Learned estimates of DFT results for materials that may not exist (not simulated directly):

When the CrPS4 homobilayer is calculated with ML-r2SCAN+rVV10 (remark: this method failed a lab check), the separation work is 0.25 J/m².

We ran ML-r²SCAN on trigonal CrNi2Ir (P3_121) and found that its plasma frequency is 2.8 eV.

We ran ML-r2SCAN+rVV10 on tetragonal Cu6HgS2 (I-4m2) and found that its ΔHf is 0.0 eV atom⁻¹.

When CsK2PbBr5 (I4/mcm) is calculated with ML-r2SCAN+rVV10, the ΔHf is -1.7 eV atom⁻¹.